Estimates, from a fitted model

For each compound: ML-estimated band gap [eV]; ML-estimated enthalpy of formation from the elements [eV per atom]; ML-estimated thermal expansion coefficient α [10⁻⁶/K]; ML-estimated θ_D [kelvin]; ML-estimated maximum zone-centre phonon frequency [cm⁻¹]
YbTlS2 | 1.73 -1.52 15 190 265
MnNa2O3 (space group C2/m) | 1.95 -1.95 18 520 613
niobium oxide arsenate | 3.82 -2.15 8 440 993
SrHClO | 6.42 -2.38 20 270 2533
P3MoNd3O12 | 2.42 -3.08 9 410 1093
V2Ni2S0.25O6.75 | 1.87 -1.99 9 510 930
Lu0.99Ce0.01AlO3 | 7.91 -3.74 8 580 747
Sr3Cu2(ClTe2)2 | 1.19 -1.41 19 200 220
Ga3K3Si7S20 | 3.72 -1.04 14 280 601
FeRbI3 | 2.38 -0.95 30 120 199
ordered Te1.5S0.5Si | 1.77 -0.31 15 150 512
TeS | 1.38 0.00 28 170 316
BeGeAs2 | 1.44 -0.21 6.2 410 555
ordered Cd0.5Zn0.5GeSb2 | 0.40 -0.04 7.3 230 234
MoS0.96Se1.04 | 1.66 -0.88 9 280 441
Pr2Se0.75S0.25O2 | 3.34 -3.47 10 340 453
Ca0.8Zn0.2O | 5.29 -2.98 13 560 510
SmKSe2O8 | 4.70 -1.80 18 310 916
BiAs3Pb3O12 | 3.35 -1.43 13 260 866
Rb2H3SnI3 | 3.14 -0.72 35 120 1463
AgInTe1.8O0.2 | 0.89 -0.35 9 150 330
Pb0.92Sr0.08Se | 0.36 -0.61 20 170 58.5
Ba3GdGaS6 (space group R-3c) | 3.08 -2.11 15 240 360
Bi1.6Sb0.4Se3 | 0.60 -0.28 16 170 195
BaRe0.92Mn0.08H9 | 3.16 -0.23 23 270 2011
Al2Ca3As4 | 1.59 -1.06 12 320 371
Ba0.75Eu0.25S | 2.14 -2.40 14 240 205
Ag3SeI | 0.74 -0.19 22 140 189
Bi2Ba3SeO9 | 2.58 -2.04 16 270 750
Cu2CdGeS2.11Se1.89 | 1.70 -0.46 9 260 362
P0.2As0.8 | 0.36 0.00 14 240 365
Pb2Sb7HO14 | 2.83 -1.41 15 210 1080